Estimates from a network trained on simulations (not first-principles results):

amorphous Ti37W29Hf19Zr15 oxide / ML-r2SCAN with HSE06's shift (remark: a learned potential made the glass; this method failed a lab check) / predicted Tauc gap: 4.08 eV
trigonal Pr2CBr [P312] / ML-hybrid DFT (HSE06) (remark: 4f levels left out) / predicted band gap: 0.00 eV
orthorhombic ZrTaZnCu4Pt4 [Cmmm] / ML-DFT (r2SCAN) / plasma frequency: 4.00 eV
triclinic Na2Ca12Zn3Pt17Au6 [P-1] / ML-DFT (r2SCAN) / bulk modulus: 97 GPa
tetragonal MgCrO4 [I4_1/a] / ML-DFT (r2SCAN) / bulk modulus: 99 GPa
Sr2InNbO6 [I4/m] / ML-r2SCANh / static dielectric constant: 27.5
orthorhombic Ba6RhP2I3 [Pmm2] / ML-DFT (r2SCAN) / electronic permittivity by r2SCAN: 6.56
amorphous Al0.5Si0.42Mg0.08O1.67 / ML-hybrid DFT (HSE06) (remark: a learned potential made the glass) / predicted gap with tail states: 5.53 eV
TaNb3C [Pnma], (001) surface / ML-DFT (r2SCAN) / surface energy: 2.77 J/m²
orthorhombic CrPd3Cu2 [Cmmm] / ML-DFT (r2SCAN) / formation energy: -0.13 eV per atom
monoclinic AuCs15As15Br [Cm], (110) face / ML-DFT (r2SCAN) / surface energy: 0.17 J/m²
monoclinic Ca8AgGa2 [C2/m], (100) face / ML-DFT (LDA) / work function: 2.78 eV
tetragonal Nb5Si3 [I4/mcm], (210) face / ML-DFT (PBEsol) / work function: 4.24 eV
double-layer BiBr3 / ML-r2SCAN+rVV10 (remark: this method failed a lab check) / work of separation: 0.179 J/m²
Al0.3125Ga0.6875As0.75Sb0.25/In0.4375Al0.5625As0.75Sb0.25, strained to GaAs (001) / ML-HSE06 + SOC (remark: this method failed a lab check) / hole barrier from the first layer into the second: -0.04 eV
KTlIn2TeSe3 [P4/mbm] / ML-r2SCAN+rVV10 / mean lattice thermal conductivity with one isotope of each element at 300 K by the Boltzmann equation in r2SCAN: 0.59 W/(m K)
Zn0.6875Mg0.3125O/Mg0.375Cd0.0625Zn0.5625O, strained to GaN (0001) / ML-HSE06 + SOC (remark: this method failed a lab check) / hole barrier from the first layer into the second: 0.06 eV
orthorhombic V3O7 [Pmmn] / ML-r2SCAN+U / predicted band gap: 0.80 eV
Al with Ta in solid solution (450 K) / ML-DFT (r2SCAN) / free energy of segregation to grain boundaries: -0.32 eV
Pt3Sn on Si(110), with segregated Mg / ML-r2SCAN with HSE06 band edges (remark: this method failed a lab check) / electron barrier: 0.63 eV
tetragonal Mg5Mo2O8 [I4/mmm] / ML-PBEsol+U, on the structure from r2SCAN / electronic permittivity: 4.24
interface between TaCr2 and CdTe(001) / ML-DFT (r2SCAN) / interface energy: 1.24 J/m²
amorphous SiO2/HfO2 with a mixed-oxide dipole layer (75% Ho, 25% V) / ML-DFT (r2SCAN) (remark: a learned potential made the glass; this method failed a lab check; the HfO2 is largely crystalline) / threshold shift: -0.262 V
amorphous Ti30N24Zr30Y16 / ML-DFT (r2SCAN) (remark: a learned potential made the glass) / formation energy: -0.72 eV/atom